# Machine-learning estimates for real and hypothetical materials (not calculations)

ML-hybrid DFT (HSE06) gives the (114) facet of CaC2 (calcium carbide) in I4/mmm, No. 139 (from the bulk band edges) a VBM depth below vacuum of 6.0 eV. ML-r²SCAN+rVV10 with HSE06 band edges gives HfO2(110) (polar orthorhombic hafnia type) covered by Co(0001) an n-type Schottky barrier height of 2.8 eV.